Surrogate-model predictions

Q: What does surrogate r2SCAN+rVV10 give for P-3m1 Ti2O(0001) on Pm-3m HoTl(111)?
A: The interfacial work of separation is 3.09 J/m^2.